Properties predicted by machine learning for possibly hypothetical materials

Formula; Space group; Theory; Result
Se₂H₈PdCl₆; Fm-3m, no. 225; ML-r2SCAN+rVV10; effective hole mass 1.32 mₑ
Zn₂O₃H₃Br; C2/m, no. 12; ML-r2SCAN+U; effective hole mass 2.38 mₑ
RbRhCl2F2; P4/mmm; ML-r2SCAN+rVV10; effective hole mass 1.80 mₑ
Pa₂PoO₇; R-3m, no. 166; ML-r2SCAN; effective hole mass 1.45 mₑ
AlSiS₃; P-31m, no. 162; ML-r2SCAN, averaged at 300 K, over all directions; direction-averaged hole mass 1.25 mₑ
TaAlI₈; Cmcm, no. 63; ML-r2SCAN+rVV10; effective hole mass 1.54 mₑ
MoMgSN₂; P1, no. 1; ML-r2SCAN; effective hole mass 1.09 mₑ
NiNa₅O₂S; P4/mmm, no. 123; ML-r2SCAN; effective hole mass 27.8 mₑ
SnZnAg₂Te₂S₂; C2, no. 5; ML-HSE06 + SOC; effective hole mass 0.54 mₑ
EuLiFr₂Cl₆; Fm-3m, no. 225; ML-r2SCAN+rVV10; effective hole mass 2.81 mₑ
Tl2NiF4; I4/mmm; ML-r2SCAN; effective hole mass 2.76 mₑ
Mg2HgO3; P3m1; ML-r2SCAN; effective hole mass 2.02 mₑ
Cs2Ag2HfS4; C222; ML-r2SCAN+rVV10; effective hole mass 1.21 mₑ
LaYScAlO6; P42/n; ML-r2SCAN; effective hole mass 2.08 mₑ
Mo₂MgCs₄SF₁₂; P-1, no. 2; ML-r2SCAN+U; effective hole mass 24.6 mₑ
CdZn₃Mg₂Se₆; C2, no. 5; ML-r2SCAN+rVV10, without spin-orbit coupling, averaged at 300 K, over all directions; direction-averaged hole mass 0.90 mₑ
PbMgCr₂O₆; R-3, no. 148; ML-r2SCAN; effective hole mass 4.2 mₑ
Ca₈As₂S₅; C2/m, no. 12; ML-r2SCAN; effective hole mass 0.80 mₑ
InRbBr₄; P-31c, no. 163; ML-r2SCAN+rVV10; effective hole mass 6.0 mₑ
SmTiO3Cl; C2/m; ML-r2SCAN; effective hole mass 4.4 mₑ
In₅MnLu₆O₁₈; P4/mbm, no. 127; ML-r2SCAN; effective hole mass 10.9 mₑ
Na5AgI6; C2/m; ML-r2SCAN+rVV10; effective hole mass 1.76 mₑ
ScYBr₆; P6₃/m, no. 176; ML-r2SCAN; effective hole mass 1.92 mₑ
ZrAgRbS₃; P2₁/m, no. 11; ML-r2SCAN; effective hole mass 1.08 mₑ